Machine-learning estimates, not calculations

{"formula": "zinc-blende SiC", "case": "vacancy–iron defect pair (Va_Si–Fe_i)", "xc": "ML-HSE", "binding energy (positive if they attract) (between neutral defects) [eV]": 3.99}
{"formula": "baddeleyite-type HfO2", "case": "cadmium–oxygen defect pair (Cd_Hf–O_i)", "xc": "surrogate HSE", "binding energy (positive if they attract) (Cd_Hf(-1) + O_i(0) → Cd_Hf–O_i(-1)) [eV]": 0.88}
{"formula": "monoclinic ZrO2", "sg": "P21/c", "case": "Hf on Zr's site next to P on O's site", "xc": "ML-predicted HSE", "binding energy (positive if they attract) (Hf_Zr(0) + P_O(+2) → Hf_Zr–P_O(+2)) [eV]": 0.06}
{"formula": "wurtzite BeO", "sg": "P63mc", "case": "Mo on Be's site next to interstitial Co", "xc": "ML-predicted HSE", "binding energy (positive if they attract) (Fermi level at the conduction band's bottom) [eV]": 0.45}
{"formula": "corundum (Al2O3)", "case": "calcium–manganese defect pair (Ca_Al–Mn_i)", "xc": "surrogate HSE", "binding energy (positive if they attract) (Ca_Al(-1) + Mn_i(+3) → Ca_Al–Mn_i(+2)) [eV]": 1.76}
{"formula": "α-quartz SiO2", "case": "oxygen-vacancy-assisted migration of oxygen-site tellurium, neutral charge state", "xc": "ML-r²SCAN", "migration barrier [eV]": 4.92}
{"formula": "Si", "case": "La_i diffusion, 1+ charge state", "xc": "ML-estimated r²SCAN", "migration barrier [eV]": 1.64}
{"formula": "monoclinic Ga2O3", "case": "tin–sodium defect pair (Sn_Ga–Na_i)", "xc": "ML-HSE", "binding energy (positive if they attract) (Fermi level at the conduction band's bottom) [eV]": -0.27}
{"formula": "2H-WS2", "sg": "P63/mmc", "case": "nitrogen–fluorine defect pair (N_S–F_i)", "xc": "ML-HSE", "binding energy (positive if they attract) (N_S(-1) + F_i(-1) → N_S–F_i(-2)) [eV]": -0.26}
{"formula": "orthorhombic NiSi", "case": "silicon-vacancy-assisted migration of silicon-site germanium", "xc": "ML-estimated r²SCAN", "migration barrier [eV]": 1.6}
{"formula": "h-BN", "case": "bromine–fluorine defect pair (Br_N–F_N)", "xc": "surrogate HSE", "remark": "shallow levels aren't counted", "transition level below conduction band (+2/+1) [eV]": 2.55}
{"formula": "diamond (C)", "case": "lithium–magnesium defect pair (Li_C–Mg_C)", "xc": "ML-predicted HSE", "binding energy (positive if they attract) (Li_C(-2) + Mg_C(-1) → Li_C–Mg_C(-3)) [eV]": 3.76}
{"formula": "AlN", "case": "Ge_i diffusion, 2+ charge state", "xc": "surrogate r²SCAN", "migration barrier [eV]": 1.19}
{"formula": "monoclinic ordered Hf0.5Zr0.5O2", "sg": "Pc", "case": "germanium–vacancy defect pair (Ge_Zr–Va_Zr), an ordered alloy", "xc": "surrogate HSE", "binding energy (positive if they attract) (Fermi level at mid-gap) [eV]": 0.69}
{"formula": "GaN", "case": "niobium–silicon defect pair (Nb_Ga–Si_Ga)", "xc": "estimated HSE", "remark": "shallow levels aren't counted", "transition level above valence band (+3/+2) [eV]": 1.62}